About these data: all values are estimated by a machine-learned model of the named method and are neither calculated nor measured. Some random noise has been added.

When the Bi–Mo complex (Bi<sub>Ge</sub>–Mo<sub>i</sub>) in germanium is treated with ML-HSE06, the binding energy of the complex (neutral pair from neutral constituents, energy released on pairing) is 0.28 eV.
In the case of interstitial Cr next to a substitutional Se atom in Ge, the E_bind (isolated defects minus complex) for neutral pair from neutral constituents from ML-HSE06 is 1.5 eV.
When Mn(Ga)-Co(i) in CuAu-type InGaAs2 (an ordered alloy) is treated with ML-HSE06, the complex binding energy (neutral pair from neutral constituents, positive means attraction) is 1.3 eV.
Here the relaxed adhesion energy (work per area to split the interface, minimized over which surface keeps the impurity) for an overlayer of Pd(111) on WO3(010) with Al impurities at 3.6e14 cm⁻² at the buried interface (remark: not checked against measurements) is given by ML-r²SCAN as 1.1 J/m².
ML-HSE06 puts the binding energy (positive if they attract) (between neutral defects) for Ni_Ga–V_N in wurtzite gallium mononitride (P6_3mc) at 1.52 eV.
The ML-r²SCAN interfacial work of separation (both surfaces relaxed, impurity retained by the one that binds it more strongly) for Os(0001) in contact with corundum-structured Al2O3(0001) across an interface containing N at 0.38 monolayer coverage (remark: not checked against measurements) is 0.9 J/m².
The ML-r²SCAN+rVV10 data give the relaxed work of separation (cost per unit area of detaching the film, with the impurity on the more favourable face) for Pb(111) in contact with Nb-terminated NbB2(0001) across an interface containing C impurities at 1.2e15 cm⁻² (remark: this method has passed no lab check, and failed one on pairs that react) as 1.3 J/m².
Note that the ML-HSE06 binding energy (positive if they attract) (between neutral defects) for Si on O's site next to interstitial Zn in anatase TiO2 (I41/amd) is about 0.9 eV.
Property: interstitial-to-cluster binding energy; system: the defect in diamond-cubic germanium (Fd$\bar{3}$m) made by adding one vanadium atom in an interstitial position to a complex of one vacancy and three Ga on adjoining lattice sites (remark: all defects neutral); ML-HSE06 value: about 2.1 eV.
In the case of Cr on Al's site next to W on Al's site in wurtzite AlN (P63mc), the pair binding energy (energy cost of separating the pair) for neutral defects from ML-HSE06 is 0.7 eV.
Property: dopant segregation energy; system: an interface between PdTe and Si(111) containing a single W interstitial (remark: an idealized interface); ML-r²SCAN value: about -1.6 eV.
Density functional theory with ML-HSE06 puts the pair binding energy (positive means attraction) for neutral defects for silicon-site lithium neighboring silicon-site zirconium in 4H-SiC at 0.44 eV.
For reference, the ML-r²SCAN+rVV10 work of separation for a layer of Ag(001) on a substrate of MgF2(100) with 11.9 atoms/nm² of F sandwiched between them (remark: this method failed a lab check: a work of adhesion's change between two substrates) is 0.8 J/m².
Estimated work of separation (relaxed, with the impurity staying on whichever surface gives the lower energy) for a layer of Zn(0001) on a substrate of W2C(101) with 5.9 atoms of H per square nanometre sandwiched between them (remark: this method has passed no lab check, and failed one on pairs that react) (ML-r²SCAN+rVV10): 1.5 J/m².
Modelling In on a host lattice site at the interface between Sr and SiGe(001) (remark: an idealized interface) with ML-r²SCAN, one finds that the dopant segregation energy (positive if the dopant prefers the semiconductor interior to every interface site) is -0.82 eV.
The ML-HSE06 data give the trapping energy (energy released when the neutral cluster binds one more neutral interstitial) for a single Ti interstitial bound to a vacancy decorated with four P on adjacent substitutional sites in diamond cubic silicon (Fd-3m, No. 227) as about 2.2 eV.
In the case of Au(001) in contact with β-gallia-structured Ga2O3(010) across an interface containing 1.1e15 atoms/cm² of C (remark: this method failed a lab check: a work of adhesion's change between two substrates), the relaxed separation energy per unit area from ML-r²SCAN+rVV10 is about 0.5 J/m².
The ML-HSE06 result for the interstitial binding energy (relative to the existing neutral cluster and a distant neutral interstitial, positive if bound) of Si containing a single Au interstitial attached to a vacant site bordered by three Bi in substitutional positions is 2.17 eV.
